According to ML-r2SCAN+rVV10, Cs4Mg3Cl10 [Cmce] has a hole mass (along c) of 11 m_e. According to ML-r2SCAN, CaGeAs2 [I-42d] has a hole mass (along c) of 0.17 m_e.